Ba5Mg3O11 [Cmce], at 300 K
functional: ML-r2SCAN
lattice thermal conductivity κ_l in the absence of isotopic disorder: 2.32 W/m·K